Surrogate-model predictions

| Crystal | Case | Method | E_B (neutral) [eV] |
|---|---|---|---|
| baddeleyite-type HfO2 | nearest-neighbour configuration of the C_Hf substitutional defect and one Ta atom in place of a host Hf atom | surrogate HSE06 | 0.96 |